Machine-learning estimates for known or invented materials:

According to ML-r²SCAN, the erbium antimonide/zinc sulfide (001) interface has an interface energy E_int of -0.60 J/m².
According to ML-r²SCAN, the palladium monogermanide/InGaAs2(110) interface has an interface energy E_int of 0.70 J/m².
At the ML-r²SCAN level, the Ir2Si/gallium phosphide (001) interface shows an interface energy E_int of 0.80 J/m².
According to ML-r²SCAN, the ZrNi/aluminum phosphide (001) interface has an interface energy E_int of 0.01 J/m².
At the ML-r²SCAN level, the thulium/gallium phosphide (110) interface shows an interface energy E_int of -3.12 J/m².
At the ML-r²SCAN level, the purple plague/SiGe(001) interface shows an interface energy E_int of 1.02 J/m².
According to ML-r²SCAN, ScPt on 6H-SiC(0001) has an interface energy E_int of 1.60 J/m².
According to ML-r²SCAN, ScB2 on SiGe(001) has an interface energy E_int of 1.34 J/m².
According to ML-r²SCAN, the yttrium dodecaboride/zinc oxide (0001) interface has an interface energy E_int of -2.03 J/m².
At the ML-r²SCAN level, the ZrPd3/zinc selenide (001) interface shows an interface energy E_int of 0.99 J/m².
At the ML-r²SCAN level, the NbCr2/indium arsenide (110) interface shows an interface energy E_int of 0.69 J/m².
According to ML-r²SCAN, CaSi on BeTe(001) has an interface energy E_int of -0.73 J/m².